# Machine-learning estimates for possibly hypothetical materials (not first-principles results)

Task: estimate the ML-vdW-DF-cx result for NiCrHf2 [P4/mmm].
Answer: predicted energy band gap 0.00 eV

Q: What does ML-r²SCAN+rVV10 with HSE06 band edges give for tetragonal BaTiO3 (100) with a trigonal Mg3Sb2 (0001) overlayer?
A: The E_v(Mg3Sb2) - E_v(BaTiO3) is 3.52 eV.

Task: estimate the ML-r²SCAN result for amorphous Al86Ni14 oxide (remark: a learned potential made the glass).
Answer: static relative permittivity 9.0

Q: What does ML-r²SCAN give for Ag3RhF6 [C2/m]?
A: The valence-band hole effective mass is 6.0 m_0.

Q: What does ML-r²SCAN on a learned potential's paths give for Sc migration by the interstitial mechanism in Sc3Co2Si3 [Cmcm] (path: the easiest)?
A: The diffusion barrier is 0.72 eV.

Q: What does ML-r²SCAN give for Pb7Ti6Ce14N8 [P-1]?
A: The shear modulus is 43.8 GPa.

Q: What does ML-r²SCAN give for the (100) surface plane of Fe2DyB2 [Fddd]?
A: The WF is 3.74 eV.

Task: estimate the ML-r²SCAN result for Ir12ThHf11 [Pmmm].
Answer: bulk modulus K 211 GPa

Q: What does ML-HSE06 + spin-orbit coupling give for Al0.5625Ga0.4375As0.625Sb0.375/GaAs0.875P0.125 on GaAs0.9375P0.0625(110) (remark: this method failed a lab check)?
A: The E_v(Al0.5625Ga0.4375As0.625Sb0.375) - E_v(GaAs0.875P0.125) is 0.41 eV.

Q: What does ML-r²SCAN+rVV10 give for N8H8K2O8Zn [C2/c]?
A: The formation energy from the elements is -0.64 eV atom⁻¹.

Task: estimate the ML-HSE result for oxygen on the antimony site in KSb [P21/c] (remark: further charges may be stable).
Answer: donor level (+1/0) above E_v 0.41 eV

Task: estimate the ML-r²SCAN+rVV10 result for C14H12ClCuN2S4 [C2/c].
Answer: m_e* 7.8 m_0